Surrogate-model predictions

Crystal  Functional  Ideal work of separation [J/m²]
cubic tantalum(111)/tetragonal Zr2Ni(110)  estimated r2SCAN+rVV10  4